{"formula": "Ba3In9Bi2", "sg": "Immm", "xc": "ML-DFT (r2SCAN)", "Debye temperature [K]": 156}
{"formula": "Y5TaRuS9O2", "sg": "C2/m", "xc": "ML-DFT (r2SCAN)", "Debye temperature [K]": 363}
{"formula": "Ti3Co6Sn2Si", "sg": "I4/mmm", "xc": "ML-DFT (r2SCAN)", "Debye temperature [K]": 495}
{"formula": "Lu6GeSbPC", "sg": "Cmcm", "xc": "ML-DFT (r2SCAN)", "Debye temperature [K]": 277}
{"formula": "MgCo2F6", "sg": "R3", "xc": "ML-r2SCAN+U", "Debye temperature [K]": 415}
{"formula": "La4Be61Si6", "sg": "P321", "xc": "ML-DFT (r2SCAN)", "Debye temperature [K]": 912}
{"formula": "Hf2Zr2Ag", "sg": "C2/m", "xc": "ML-DFT (r2SCAN)", "Debye temperature [K]": 239}
{"formula": "B2 RbF", "xc": "ML-DFT (r2SCAN)", "Debye temperature [K]": 246}
{"formula": "Ca2Ir2P", "sg": "C2/c", "xc": "ML-DFT (r2SCAN)", "Debye temperature [K]": 273}
{"formula": "K2SrV4O12", "sg": "P4/nbm", "xc": "ML-DFT (r2SCAN)", "Debye temperature [K]": 372}
{"formula": "TbZrB3W3", "sg": "C2/m", "xc": "ML-DFT (r2SCAN)", "Debye temperature [K]": 439}
{"formula": "AcFeWO6", "sg": "P-31c", "xc": "ML-r2SCAN+U", "Debye temperature [K]": 372}
{"formula": "AgTlGeTe4", "sg": "I-4", "xc": "ML-r2SCAN+rVV10", "Debye temperature [K]": 153}
{"formula": "Sc6Ir5Ga", "sg": "Immm", "xc": "ML-DFT (r2SCAN)", "Debye temperature [K]": 320}
{"formula": "YbPd2Ga3", "sg": "P6/mmm", "xc": "ML-DFT (r2SCAN)", "Debye temperature [K]": 291}
{"formula": "CaNAg", "sg": "C2/m", "xc": "ML-DFT (r2SCAN)", "Debye temperature [K]": 293}